Surrogate-model predictions

* monoclinic ScNbO₄(010)/rock-salt KI(100) junction: ML-r2SCAN+rVV10 work of separation 0.6 J/m²
* CsCl-type HoHg(100)/β′-NbRu(101) junction: ML-r2SCAN+rVV10 work of separation 3.3 J/m²
* cubic LaCd(111)/body-centered tetragonal In(001) junction: ML-r2SCAN+rVV10 work of separation 2.1 J/m²
* P63/mmc Tm(0001) on I4/mmm In(001): ML-r2SCAN+rVV10 work of separation 2.4 J/m²
* cubic ZrN(100)/tetragonal Mo₂B(101) junction: ML-r2SCAN+rVV10 work of separation 3.3 J/m²
* F-43m InP(110) on Ima2 Ba2In2O5(100): ML-r2SCAN+rVV10 work of separation 1.8 J/m²
* cubic YPt₃(110)/tetragonal Ti₅Se₄(100) junction: ML-r2SCAN+rVV10 work of separation 2.5 J/m²
* MAX-phase V₂GaC(0001)/hexagonal Ru(101̄1) junction: ML-r2SCAN+rVV10 work of separation 6.3 J/m²
* tetragonal Mo₃B₂(110)/tetragonal SrHBr(001) junction: ML-r2SCAN+rVV10 (remark: this method failed a lab check: work of separation) work of separation 0.6 J/m²
* Li(110) on LaGaO3(100) (orthorhombic perovskite structure): ML-r2SCAN+rVV10 (remark: this method failed a lab check: a work of adhesion's change between two substrates) work of separation 1.9 J/m²
* fluorite-type PrH₂(110)/cubic ZnAl₂O₄(100) junction: ML-r2SCAN+rVV10 (remark: this method failed a lab check: work of separation) work of separation 2.5 J/m²
* hexagonal Ti(0001)/monoclinic SrAl₄O₇(100) junction: ML-r2SCAN+rVV10 (remark: this method failed a lab check: work of separation) work of separation 1.6 J/m²
* cubic LuRh₂(100)/tetragonal Hf₂Si(101) junction: ML-r2SCAN+rVV10 work of separation 4.2 J/m²
* cubic Fe(100)/rock-salt CdO(100) junction: ML-r2SCAN+rVV10 (remark: this method failed a lab check: work of separation) work of separation 1.7 J/m²
* Fm-3m La(100) on P63/mmc Er(10-10): ML-r2SCAN+rVV10 work of separation 1.9 J/m²
* rhombohedral BaSiF₆(101̄0)/Ruddlesden-Popper Ba₂ZrS₄(001) junction: ML-r2SCAN+rVV10 work of separation 0.4 J/m²
* Cmcm SrSn(111) on Pm-3m LaCd(110): ML-r2SCAN+rVV10 work of separation 1.5 J/m²
* P6/mmm SrPd5(10-10) on Pm-3m TmTl(111): ML-r2SCAN+rVV10 work of separation 3.7 J/m²
* R-3m RbLuO2(0001) on Cmcm BaZnOS(110): ML-r2SCAN+rVV10 work of separation 0.6 J/m²
* hexagonal Re(101̄0)/TaN(101̄1) (P6̄m2) junction: ML-r2SCAN+rVV10 work of separation 5.1 J/m²
* Pm-3m TiRu(111) on P-3c1 Mg4Nb2O9(0001): ML-r2SCAN+rVV10 (remark: this method failed a lab check: work of separation) work of separation 1.7 J/m²
* bcc Mo(110)/hexagonal Ti₂GaC(101̄0) junction: ML-r2SCAN+rVV10 work of separation 3.1 J/m²
* Ti(0001) bonded to berlinite-structured GaPO₄(011̄2): ML-r2SCAN+rVV10 (remark: this method failed a lab check: a work of adhesion's change between two substrates) work of separation 2.7 J/m²
* Ru(0001) bonded to orthorhombic perovskite-structured LaGaO₃(010): ML-r2SCAN+rVV10 (remark: this method failed a lab check: a work of adhesion's change between two substrates) work of separation 2.2 J/m²